A fitted model's guesses for real and hypothetical materials (not calculations):

With ML-r²SCAN, we obtain for Bi2SO6 [No. 136] an effective mass of the hole polaron of 1.96 m0.

With ML-r²SCAN, we obtain for Y3Al5S12 [No. 12] an effective mass of the hole polaron of 2.21 m0.

Calculations on Lu2CeO5 [No. 63] with ML-r²SCAN yield an effective mass of the hole polaron of 4.6 m0.

With ML-r²SCAN, we obtain for Rb2LiCeBiO6 [R3m] an effective mass of the hole polaron of 9.5 m0.

Calculations on CaHf(LuS3)2 [No. 148] with ML-r²SCAN yield an effective mass of the hole polaron of 1.03 m0.

Calculations on Sc5GeBi3S13 [No. 12] with ML-r²SCAN yield an effective mass of the hole polaron of 1.96 m0.

Calculations on TiSn2O6 [No. 136] with ML-r²SCAN yield an effective mass of the hole polaron of 2.79 m0.

With ML-r²SCAN, we obtain for YRhTe [No. 216] an effective mass of the hole polaron of 0.247 m0.

Calculations on NaSrSn2Se2S2 [P-1] with ML-r²SCAN yield an effective mass of the hole polaron of 1.19 m0.

Calculations on Nb2Cu6Te4Se3S [R3m] with ML-r²SCAN yield an effective mass of the hole polaron of 0.50 m0.

With ML-r2SCAN+rVV10 and r2SCAN, we obtain for C19H15N3 [No. 2] an effective mass of the hole polaron of 5.9 m0.

With ML-r2SCAN+rVV10 and r2SCAN, we obtain for CuBiSiSe4 [No. 82] an effective mass of the hole polaron of 1.40 m0.

Calculations on Cs3InSb2 [No. 71] with ML-r2SCAN+rVV10 and r2SCAN yield an effective mass of the hole polaron of 1.53 m0.

With ML-r2SCAN+rVV10 and r2SCAN, we obtain for Ba3In2P4 [No. 58] an effective mass of the hole polaron of 0.57 m0.

Calculations on Cu16Cd7ZnO32 [No. 82] with ML-r²SCAN yield an effective mass of the hole polaron of 5.3 m0.

Calculations on KDyTe2 [No. 166] with ML-r2SCAN+rVV10 and r2SCAN yield an effective mass of the hole polaron of 0.61 m0.